According to ML-r²SCAN, PtNiO$_{3}$ [#161] has a hole mass of 2.91 m_e.
At the ML-r²SCAN level, the VMgB$_{3}$ (001) surface [#63] shows a work function of 4.00 eV.
At the ML-r2SCAN+rVV10 level, Na2ZnI4 [Pnma] (remark: without LO-TO splitting) shows a top optical phonon of 202 cm-1.
At the ML-r²SCAN level, Ru$_{2}$CuPuO$_{6}$ [#41] shows a predicted band gap of 0.00 eV.
At the ML-r²SCAN level, a neutral missing zinc atom ($\mathrm{v_{Zn}}$) in Nb$_{2}$ZnS$_{6}$ [#12] (Zn-rich growth conditions) shows a defect formation energy of 2.47 eV.
According to ML-r2SCAN+U, the WYO$_{4}$ (010) surface [#65] has an ionization energy of 4.94 eV.
At the ML-r2SCAN+rVV10 level, NaCs$_{2}$BP$_{2}$ [#12] (temperature: 300 K) shows an isotopically pure lattice thermal conductivity of 0.65 W/(m K).
At the ML-r²SCAN level, Ti$_{2}$Ta$_{5}$ [#191] shows a shear modulus of 56 GPa.
At the ML-HSE level, boron-site beryllium ($\mathrm{Be_{B}}$) in AgBO$_{2}$ [#9] (remark: further charges may be stable) shows a transition level above valence band (0/-1) of 0.32 eV.
At the ML-r²SCAN level, amorphous Zr-Ni-Ti (19 at.% Ni and 13 at.% Ti, balance Zr) (remark: a learned potential made the glass; the modulus is about 15% above a fully relaxed glass's) shows a Young's modulus of 70 GPa.
At the ML-r2SCAN+rVV10 level, Sn$_{2}$H$_{7}$Ir$_{2}$N$_{5}$O [#2] shows a hole mass of 1.22 m_e.
At the ML-r2SCAN+U+rVV10 level, the Cr$_{2}$Cs$_{3}$Cl$_{9}$ (10-11) surface [#194] (from the bulk band edges) shows an ionization energy of 6.65 eV.